Machine-learning estimates, not calculations

BaO(100) (Fm-3m) on NaScO₂(10-14) (R-3m) was studied in estimated r2SCAN+rVV10, where its work of separation W_sep equals 0.64 J m-2.

VB(010) (Cmcm) on HfO₂(111) (Fm-3m) was studied in estimated r2SCAN+rVV10 (remark: this method failed a lab check: work of separation), where its work of separation W_sep equals 2.4 J m-2.

Within estimated r2SCAN+rVV10, Sr₂Nb₂O₇(010) (Cmc2₁) on TmOI(001) (P4/nmm) is found to have a work of separation W_sep of 0.3 J m-2.

Te₂SO₇(010) (Pmn2₁) on RbLaSe₂(10-14) (R-3m) was studied in estimated r2SCAN+rVV10, where its work of separation W_sep equals 0.23 J m-2.

Within estimated r2SCAN+rVV10, InP(100) (F-43m) on BeS(110) (F-43m) is found to have a work of separation W_sep of 0.41 J m-2.

Within estimated r2SCAN+rVV10, TiGa₃(112) (I4/mmm) on Ru(0001) (P6₃/mmc) is found to have a work of separation W_sep of 4 J m-2.

Within estimated r2SCAN+rVV10, MgAu(110) (Pm-3m) on TiO₂(100) (P4₂/mnm) (remark: this method failed a lab check: work of separation) is found to have a work of separation W_sep of 0.99 J m-2.

Immm K2PtS2(011) on P63mc AlN(10-10) was studied in estimated r2SCAN+rVV10, where its work of separation W_sep equals 0.68 J m-2.

Within estimated r2SCAN+rVV10, YP(100) (Fm-3m) on NiAs(10-11) (P6₃/mmc) is found to have a work of separation W_sep of 1.6 J m-2.

P6/mmm LaCu2(0001) on Fm-3m CeO2(111) was studied in estimated r2SCAN+rVV10 (remark: this method failed a lab check: work of separation), where its work of separation W_sep equals 2.02 J m-2.

Within estimated r2SCAN+rVV10, NiB(010) (Cmcm) on Cu(110) (Fm-3m) is found to have a work of separation W_sep of 2.99 J m-2.

Fd-3m ZrMo2(111) on Fm-3m PbF2(111) was studied in estimated r2SCAN+rVV10 (remark: this method failed a lab check: work of separation), where its work of separation W_sep equals 2.1 J m-2.

RbSmO₂(10-14) (R-3m) on YNbO₄(010) (C2/c) was studied in estimated r2SCAN+rVV10, where its work of separation W_sep equals 0.95 J m-2.

Sc₂C(01-11) (P-3m1) on LaMg(100) (Pm-3m) was studied in estimated r2SCAN+rVV10, where its work of separation W_sep equals 1.45 J m-2.

Within estimated r2SCAN+rVV10, Pnma SrZrO3(001) on Fd-3m ZnGa2O4(110) is found to have a work of separation W_sep of 2.64 J m-2.

HfSi(001) (Pnma) on NdSb(100) (Fm-3m) was studied in estimated r2SCAN+rVV10, where its work of separation W_sep equals 1.41 J m-2.

Within estimated r2SCAN+rVV10, ZrB₁₂(110) (Fm-3m) on GdAlO₃(100) (Pnma) (remark: this method failed a lab check: work of separation) is found to have a work of separation W_sep of 2.54 J m-2.

GeO₂(10-10) (P3₁21) on ZrS₃(001) (P2₁/m) was studied in estimated r2SCAN+rVV10, where its work of separation W_sep equals 0.24 J m-2.

Within estimated r2SCAN+rVV10, YPtSb(100) (F-43m) on SnO₂(100) (P4₂/mnm) is found to have a work of separation W_sep of 1.76 J m-2.

Fe₂B(001) (I4/mcm) on Ca₂Ta₂O₇(100) (Fd-3m) was studied in estimated r2SCAN+rVV10 (remark: this method failed a lab check: work of separation), where its work of separation W_sep equals 1.12 J m-2.

Co(10-10) (P6₃/mmc) on Sr₂Sn(001) (Pnma) was studied in estimated r2SCAN+rVV10 (remark: this method failed a lab check: work of separation), where its work of separation W_sep equals 1.97 J m-2.

PtAs₂(100) (Pa-3) on InGaAs₂(100) (P-4m2) [zincblende (110)] was studied in estimated r2SCAN+rVV10, where its work of separation W_sep equals 1.27 J m-2.

Ni₃Sn₄(100) (C2/m) on Ir(100) (Fm-3m) was studied in estimated r2SCAN+rVV10, where its work of separation W_sep equals 3.86 J m-2.

Within estimated r2SCAN+rVV10, Y₂C(10-14) (R-3m) on Tb(10-11) (P6₃/mmc) is found to have a work of separation W_sep of 1.8 J m-2.